Machine-learning estimates, not calculations

Crystal & System & Theory & Binding energy (positive if they attract) (Fe_In(0) + v_In(+1) → Fe_In–v_In(+1)) [eV] \\
\hline
cubic In2O3 & Fe substituting for In adjacent to a vacant In site & ML-predicted HSE06 & 0.44 \\